Surrogate-model predictions

With estimated HSE06, we obtain for the B_Al substitutional defect and one K atom in place of a host Al atom side by side in alpha-Al2O3 (space group R-3c) an energy released by the reaction B_Al(+1) + K_Al(+1) → B_Al–K_Al(+2) of 1.42 eV.

With estimated HSE06, we obtain for the C_Ga substitutional defect in the first coordination shell of substitutional N on the Ga site in wurtzite GaN a binding energy associated with C_Ga(+1) + N_Ga(-1) + 2 e⁻ → C_Ga–N_Ga(-2) of 2.26 eV.

With estimated HSE06, we obtain for a nearest-neighbor pair of lanthanum replacing a boron atom and boron at a nitrogen site in hexagonal BN a stabilization energy of the pair in B_N(0) + La_B(0) → B_N–La_B(0) of 1.84 eV.

Calculations on the 1NN complex of Mn occupying one Al site with an extra C atom between lattice sites in 2H-AlN with ML-HSE06 yield a complex binding energy with E_F at mid-gap of 1.29 eV.

Calculations on the nearest-neighbour pair of interstitial Li and In substituting for Y in cubic Y2O3 with ML-estimated HSE06 yield a pair binding energy at total charge +1 of 0.24 eV.

Calculations on substitutional Hf on the La sublattice paired with a Mn atom at an interstitial site in hexagonal La2O3 with estimated HSE06 yield a binding energy of the pair in charge state +5 of 0.23 eV.

With surrogate HSE06, we obtain for substitutional magnesium on the silicon sublattice next to sulfur at an oxygen site in zircon, ZrSiO4 a binding energy (positive if they attract) (Mg_Si(-2) + S_O(+2) → Mg_Si–S_O(0)) of 2.68 eV.

Calculations on N at a site normally held by S with Te substituting for S as its nearest neighbour in bulk 2H-MoS2 with surrogate HSE06 yield a binding energy (positive if they attract) (Fermi level at the valence band's top) of 0.2 eV.

With ML-estimated HSE06, we obtain for Te substituting for Si beside Pd in place of one Si atom in diamond cubic Si (space group Fd-3m) a binding energy evaluated at mid-gap of 1.17 eV.

Calculations on a Ga_i interstitial beside B on the Ga site in beta-Ga2O3 (space group C2/m) with surrogate HSE06 yield a binding energy for B_Ga(0) + Ga_i(+3) → B_Ga–Ga_i(+3) of 1.6 eV.

Calculations on the C_O-In_Hf pair in ferroelectric orthorhombic HfO2 with ML-predicted HSE06 yield a binding energy (positive if they attract) (C_O(0) + In_Hf(-1) → C_O–In_Hf(-1)) of 0.42 eV.

Calculations on Ga on Zr's site next to Li on Zr's site in m-ZrO2 with surrogate HSE06 yield a binding energy (positive if they attract) (Ga_Zr(0) + Li_Zr(0) → Ga_Zr–Li_Zr(0)) of 1.24 eV.

With ML-HSE06, we obtain for a complex of S substituting for O and the Fe_Sn substitutional defect at nearest-neighbour separation in tetragonal SnO a binding energy associated with Fe_Sn(0) + S_O(0) → Fe_Sn–S_O(0) of 0.13 eV.

Calculations on one Zn atom in place of a host Hf atom directly beside Zn at a site normally held by Zr in Hf0.5Zr0.5O2 in hafnia's polar orthorhombic form, with Hf and Zr in alternate (001) planes with surrogate HSE06 yield a binding energy (positive if they attract) (Zn_Hf(-1) + Zn_Zr(-1) → Zn_Hf–Zn_Zr(-2)) of 0.74 eV.

With estimated HSE06, we obtain for Nb substituting for Ge immediately neighbouring C substituting for O in quartz-type GeO2 a binding energy of the neutral pair of 1.77 eV.

Calculations on a Fe atom at an interstitial site beside Ca at an In site in zinc-blende InP (space group F-43m) with ML-predicted HSE06 yield a binding energy for E_F pinned at the valence band's top of 0.92 eV.

Calculations on an interstitial N atom and Zr at a site normally held by Zn on neighbouring sites in zinc-blende ZnSe with ML-estimated HSE06 yield a fixed-charge binding energy (q = 0) of 1.01 eV.

Calculations on a niobium atom occupying a gallium site paired with scandium in place of one gallium atom in zinc-blende GaP with ML-HSE06 yield a binding energy (positive if they attract) (Fermi level at the conduction band's bottom) of 0.11 eV.

Calculations on a single Ba atom replacing In immediately neighbouring the B-on-Ga substitution in CuAu-I ordered InGaAs2 (an ordered alloy) with estimated HSE06 yield an energy lowering upon pairing, B_Ga(0) + Ba_In(+1) → B_Ga–Ba_In(+1) of 0.44 eV.

With ML-HSE06, we obtain for an As_S substitution paired with carbon at a tungsten site in tungstenite (WS2) (space group P63/mmc) a pair binding energy at total charge -2 of -0.02 eV.

With surrogate HSE06, we obtain for Ca on Si's site next to La on Si's site in beta-Si3N4 (space group P63/m) a binding energy (positive if they attract) (Ca_Si(-1) + La_Si(0) → Ca_Si–La_Si(-1)) of 1 eV.

Calculations on a defect pair of an interstitial vanadium atom and fluorine at the arsenic position in cubic AlAs with ML-predicted HSE06 hybrid DFT yield a binding energy (positive if they attract) (F_As(0) + vanadium_i(+1) → F_As–vanadium_i(+1)) of 1.15 eV.

Calculations on the first-neighbour pair formed by the F_i defect and Sb occupying one Si site in zinc-blende SiGe (space group F-43m) (an ordered alloy) with estimated HSE06 yield a binding energy with pair and constituents neutral of 1.5 eV.

With estimated HSE06, we obtain for the first-neighbour pair formed by the V_In defect and the O interstitial in bixbyite In2O3 (space group Ia-3) a binding energy (positive if they attract) (v_In(0) + O_i(0) → v_In–O_i(0)) of 1.52 eV.